Estimated by a model fitted to DFT

| Formula | Case | Functional | Rate-limiting migration barrier [eV] |
|---|---|---|---|
| zinc-blende ZnSe | Pd atom at an interstitial site [+1] | estimated r2SCAN | 0.23 |